Output of a DFT surrogate for materials that may not exist:

ML-r2SCAN+rVV10 predicts that single-layer PbI2 on a TaC(100) electrode has a unrelaxed work of separation of 0.36 J/m².
ML-r2SCAN+rVV10 gives single-layer WSi2N4 on a NiTe2 electrode a unrelaxed work of separation of 0.28 J/m².
ML-r2SCAN+rVV10 predicts that single-layer PtSe2 on a Co(0001) electrode has a unrelaxed work of separation of 1.48 J/m².
ML-r2SCAN+rVV10 gives single-layer antimonene on a CoSi2(110) electrode a unrelaxed work of separation of 1.36 J/m².
ML-r2SCAN+rVV10 predicts that single-layer SnSe on a NiSi2(111) electrode has a unrelaxed work of separation of 0.98 J/m².
ML-r2SCAN+rVV10 gives single-layer Sb2Te3 on a Ta(111) electrode a unrelaxed work of separation of 4.90 J/m².
ML-r2SCAN+rVV10 gives single-layer MoSSe (Se side down) on a Fe(100) electrode a unrelaxed work of separation of 1.15 J/m².
ML-r2SCAN+rVV10 predicts that single-layer BiOCl on an Al(111) electrode has a unrelaxed work of separation of 0.26 J/m².
ML-r2SCAN+rVV10 predicts that single-layer MoSe2 on an AuIn2(111) electrode has a unrelaxed work of separation of 0.44 J/m².
ML-r2SCAN+rVV10 gives monolayer WSSe (S side down) on Fe(100) a unrelaxed work of separation of 1.27 J/m².
ML-r2SCAN+rVV10 predicts that monolayer BiOI on RuAl(110) has a unrelaxed work of separation of 0.70 J/m².
ML-r2SCAN+rVV10 gives monolayer ZrSe3 on Co(0001) a unrelaxed work of separation of 1.86 J/m².
ML-r2SCAN+rVV10 gives single-layer BiOI on a VSe2 electrode a unrelaxed work of separation of 0.25 J/m².
ML-r2SCAN+rVV10 gives single-layer PdS2 on an Y(10-10) electrode a unrelaxed work of separation of 6.54 J/m².
ML-r2SCAN+rVV10 predicts that single-layer MoTe2 on an Ag(100) electrode has a unrelaxed work of separation of 0.79 J/m².
ML-r2SCAN+rVV10 predicts that single-layer α-In2Se3 (tetrahedral In down) on an Au(110) electrode has a unrelaxed work of separation of 0.63 J/m².